## Y4P3F (Cmmm)
ML-r2SCAN+rVV10 results
bare plasma frequency ωpl: 3.87 eV

## Sc2GeS (Cmcm)
ML-r2SCAN+rVV10 results
bare plasma frequency ωpl: 3.20 eV

## La9MgGa2Ru7 (I4mm)
ML-r2SCAN meta-GGA results
bare plasma frequency ωpl: 2.19 eV

## Pd4Ni3Zn2 (C2/m)
ML-r2SCAN meta-GGA results
bare plasma frequency ωpl: 4.49 eV

## La4GaCu8 (Pmm2)
ML-r2SCAN meta-GGA results
bare plasma frequency ωpl: 3.21 eV

## Ca7Pd2Ag2 (Imm2)
ML-r2SCAN meta-GGA results
bare plasma frequency ωpl: 3.19 eV

## MgPd4Te (Amm2)
ML-r2SCAN meta-GGA results
bare plasma frequency ωpl: 3.98 eV

## Mo3Au4Zn4 (Immm)
ML-r2SCAN meta-GGA results
bare plasma frequency ωpl: 4.23 eV

## Ta5Ge3N (P63/mcm)
ML-r2SCAN meta-GGA results
bare plasma frequency ωpl: 3.43 eV

## TaMn2Se6 (C2/m)
ML-r2SCAN+rVV10 results
bare plasma frequency ωpl: 2.20 eV

## Hf10Nb3SiGe9 (P-1)
ML-r2SCAN meta-GGA results
bare plasma frequency ωpl: 2.50 eV

## AuGa (P63/mmc)
ML-r2SCAN+rVV10 results
bare plasma frequency ωpl: 7.80 eV

## ZrTi2Sn (Cm)
ML-r2SCAN meta-GGA results
bare plasma frequency ωpl: 1.94 eV

## CuAu8Sn2 (Immm)
ML-r2SCAN meta-GGA results
bare plasma frequency ωpl: 6.00 eV

## Mn3Fe2Co30Si25 (P-31m)
ML-r2SCAN meta-GGA results
bare plasma frequency ωpl: 2.95 eV

## Sr3Ge5 (Cmcm)
ML-r2SCAN meta-GGA results
bare plasma frequency ωpl: 2.57 eV

## BaMgGa2Ge (Imm2)
ML-r2SCAN meta-GGA results
bare plasma frequency ωpl: 2.69 eV

## Nb3Re (Fm-3m)
ML-r2SCAN meta-GGA results
bare plasma frequency ωpl: 7.99 eV

## Ca7LuAgPd7 (Pm-3m)
ML-r2SCAN meta-GGA results
bare plasma frequency ωpl: 4.58 eV

## Hf2V5Ni3 (P4/mmm)
ML-r2SCAN meta-GGA results
bare plasma frequency ωpl: 2.49 eV

## CaPd2GaSi (P4/nmm)
ML-r2SCAN meta-GGA results
bare plasma frequency ωpl: 5.25 eV

## FeRuRh2 (P4/mmm)
ML-r2SCAN meta-GGA results
bare plasma frequency ωpl: 4.93 eV

## AgZnIn3 (P21/m)
ML-r2SCAN meta-GGA results
bare plasma frequency ωpl: 6.89 eV

## Sc4Rh3Mg (P4/mmm)
ML-r2SCAN meta-GGA results
bare plasma frequency ωpl: 3.73 eV

## La8CoRhPd2 (P2/m)
ML-r2SCAN meta-GGA results
bare plasma frequency ωpl: 2.34 eV

## Sc8In3SbTe4 (R-3m)
ML-r2SCAN meta-GGA results
bare plasma frequency ωpl: 2.16 eV

## Ir3Bi2Hg2 (C2/m)
ML-r2SCAN+rVV10 results
bare plasma frequency ωpl: 3.36 eV

## Zr4PtC2 (Cmcm)
ML-r2SCAN meta-GGA results
bare plasma frequency ωpl: 3.08 eV

## Ag7Po6 (Pmm2)
ML-r2SCAN meta-GGA results
bare plasma frequency ωpl: 3.37 eV

## V12Pt3Al (Pmmm)
ML-r2SCAN meta-GGA results
bare plasma frequency ωpl: 2.10 eV

## Dy2AsS (Pmmn)
ML-r2SCAN+rVV10, from the Fermi surface results
⟨ωp⟩: 4.63 eV

## BaNiCuP2 (I-4m2)
ML-r2SCAN meta-GGA results
bare plasma frequency ωpl: 4.35 eV